These calculated values have been blurred a little, so none is exact

1. wurtzite GaN, vacant Ga site as a nearest neighbour of Zn substituting for Ga: approximate HSE06 (remark: Zn_Ga–v_Ga can rearrange into a lower defect) transition level for -2/-3 relative to the VBM 1.94 eV
2. 4H-SiC, Cl atom occupying a C site: approximate HSE06 position of the +3/+2 level above the VBM 1.94 eV
3. m-HfO2, O monovacancy adjacent to the O vacancy: approximate HSE06 location of ε(+2/+1) above the valence band edge 3.61 eV
4. β-Ga2O3 in C2/m, nearest-neighbor pair of a Zn_Ga substitution and Ti substituting for Ga: approximate HSE06 thermodynamic charge transition level (+2/+1) from the valence band 0.18 eV